Crystal; Method; Remark; Young's modulus [GPa]
amorphous (HfO2)0.415(TiO2)0.351(ZrO2)0.17(Nb2O5)0.064; ML-r2SCAN+rVV10; a learned potential made the glass; 130
Co44Fe42Si14 glass (at.%); ML-r2SCAN; "a learned potential made the glass; the modulus is about 15% above a fully relaxed glass's"; 164
amorphous (HfO2)0.592(Al2O3)0.282(Nb2O5)0.127; ML-r2SCAN+rVV10; a learned potential made the glass; 139
amorphous Sb32Te68 (at.%); ML-r2SCAN+rVV10; a learned potential made the glass; 21
amorphous Fe58P42 (at.%, density 2.661 g/cm³); ML-r2SCAN+rVV10; a learned potential made the glass; 201
amorphous Ge28Sb31Te31Se10; ML-r2SCAN+rVV10; a learned potential made the glass; 28
amorphous Ge6As22Se72 (at.%); ML-r2SCAN+rVV10; a learned potential made the glass; 14
amorphous Ge48As29S23 (at.%); ML-r2SCAN+rVV10; a learned potential made the glass; 48